Rough figures, taken from calculations and perturbed at random.

For a hafnium–nitrogen defect pair (Hf_Al–N_O) in rhombohedral lanthanum aluminate, approximate hybrid DFT (HSE06) gives the pair binding energy (positive if bound) for neutral defects as about 3.39 eV.
For a magnesium–zirconium defect pair (Mg_Hf–Zr_Hf) in monoclinic hafnium oxide (P21/c), approximate hybrid DFT (HSE06) gives the pair binding energy (positive if bound) for neutral defects as about 0.15 eV.
The approximate hybrid DFT (HSE06) functional places the pair binding energy (positive if bound) for neutral defects for an arsenic–oxygen defect pair (As_C–O_C) in diamond (carbon) (remark: As_C–O_C(0) has rearranged away from the named sites) at 4.9 eV.
In this work, the pair binding energy (positive if bound) for neutral defects for a vacancy–hydrogen defect pair (V_O–H_i) in monoclinic HZO (HfZrO4) (Pc, long-range-ordered alloy) (remark: the atom fills the vacancy) at the approximate hybrid DFT (HSE06) level is about 2.8 eV.
The entry for a hafnium–silicon defect pair (Hf_Al–Si_Al) in rhombohedral lanthanum aluminate records the approximate hybrid DFT (HSE06) pair binding energy (positive if bound) for neutral defects as about -0.3 eV.
The pair binding energy (positive if bound) for neutral defects that approximate hybrid DFT (HSE06) assigns to a gallium–vacancy defect pair (Ga_Sn–V_Sn) in α-tin monoxide (P4/nmm) is about 1.08 eV.
